C12H8Br2CrN4 in Pnnm
functional: ML-HSE06
electronic permittivity: 3.09

Ti3NbO in Cmcm, (111) surface
functional: ML-r2SCAN
work function: 3.77 eV

Hf3LaP5 (10-13) in P31m
functional: ML-r²SCAN+rVV10
surface energy: 1.24 J/m²

glassy Si0.62Al0.25La0.13O1.81
functional: ML-HSE06
remark: a learned potential made the glass
predicted gap with tail states: 5.69 eV